Ta₅Pt₄P₄ [No. 87] | ML-r²SCAN | α_V/3 at room temperature: 7.9 ×10⁻⁶ K⁻¹